{"compound": "AlSb", "space_group": "F-43m", "system": "Al migration by the vacancy mechanism, charge: 3, path: the easiest", "method": "ML-r²SCAN+rVV10 on a learned potential's paths", "migration barrier [eV]": 1.63}
{"compound": "Na2SiSe3", "space_group": "Cmc21", "system": "N on Se's site", "method": "ML-r²SCAN with HSE06 band edges", "remark": "further charges may be stable", "(0/−) thermodynamic transition level above the valence band edge [eV]": 0.83}
{"compound": "ZnₓMg₁₋ₓS (x = 0.375)/ZnS₁₋ₓTeₓ (x = 0.4375) heterojunction on a (110) Zn₀.₉₃₇₅Cd₀.₀₆₂₅S substrate", "method": "ML-HSE06 + SOC", "remark": "this method failed a lab check", "conduction band offset of ZnS₀.₅₆₂₅Te₀.₄₃₇₅ with respect to Zn₀.₃₇₅Mg₀.₆₂₅S [eV]": -0.11}
{"compound": "NaMg₂AlS₄", "space_group": "Pmn2₁", "method": "ML-r²SCAN+rVV10", "effective mass of electrons [m0]": 0.30}
{"compound": "(0 1 0) Sc₅Zn₂SbS₁₁ surface", "space_group": "Pmn2₁", "system": "from the bulk band edges", "method": "ML-r2SCAN meta-GGA", "E_vac − E_VBM [eV]": 5.98}
{"compound": "BaGa₄O₇", "space_group": "Pnma", "method": "ML-r2SCAN meta-GGA", "directionally averaged lattice thermal conductivity κ_l at 300 K for a monoisotopic composition (Peierls–Boltzmann equation, r2SCAN) [W/mK]": 1.28}
{"compound": "Al₀.₈₇₅Ga₀.₁₂₅As₀.₈₇₅P₀.₁₂₅/Al₀.₆₂₅Ga₀.₃₇₅As₀.₃₇₅P₀.₆₂₅ heterojunction on a (001) GaAs substrate", "method": "ML-HSE06 + SOC", "remark": "this method failed a lab check", "valence band offset of Al₀.₈₇₅Ga₀.₁₂₅As₀.₈₇₅P₀.₁₂₅ with respect to Al₀.₆₂₅Ga₀.₃₇₅As₀.₃₇₅P₀.₆₂₅ [eV]": 0.00}
{"compound": "ZnGeAsP", "space_group": "Cc", "system": "substitutional Eu impurity at the Zn site, growth conditions most conducive to defect formation", "method": "ML-r²SCAN with HSE06 band edges", "remark": "further charges may be stable", "E_form (E_F at midgap) [eV]": 2.50}
{"compound": "interface between crystalline WZrN₂ and a-ZrO₂", "method": "ML-r2SCAN meta-GGA", "remark": "a learned potential made the glass; this method failed a lab check", "EWF [eV]": 4.16}
{"compound": "BaPtBi₃", "space_group": "Pmn2₁", "method": "ML-r²SCAN+rVV10", "modulus of rigidity (G) [GPa]": 15.4}
{"compound": "hexagonal cadmium sulfide (112̄0) deposited on cubic yttrium dititanate (110)", "method": "ML-r²SCAN+rVV10 with HSE06 band edges", "valence band offset of CdS with respect to Y₂Ti₂O₇ [eV]": 1.32}
{"compound": "ZnₓMg₁₋ₓSe (x = 0.1875)/AlAs₁₋ₓPₓ (x = 0.75) heterojunction on a (001) GaSb substrate", "method": "ML-HSE06 + SOC", "remark": "this method failed a lab check", "conduction band offset of AlAs₀.₂₅P₀.₇₅ with respect to Zn₀.₁₈₇₅Mg₀.₈₁₂₅Se [eV]": -0.55}